Learned estimates of DFT results for real and hypothetical materials (not calculations)

O8TlV3 (space group P21/m, #11) by ML-r2SCAN → clamped-ion permittivity ε∞ computed with the r2SCAN functional 4.92
BeGa3Hf4N3Ta (space group R-3m, #166) by ML-r2SCAN → heat of formation -1.08 eV/atom